Estimates, from a fitted model

For each compound: ML-estimated bulk modulus K [GPa]; ML-estimated Debye temperature [K]
CaSi$_2$Br$_2$, 27, 250
CuKBr$_3$, 15, 140
IrBa, 49, 130
Nb2Te2S, 63, 210
Pt$_{0.6}$Li$_{0.4}$, 150, 270
LaZn$_{0.9}$Ga$_{0.1}$O$_3$ (Pnma), 140, 410
Zn$_{0.9}$Fe$_{0.1}$Se, 62, 260
Lu3CrFe8, 130, 340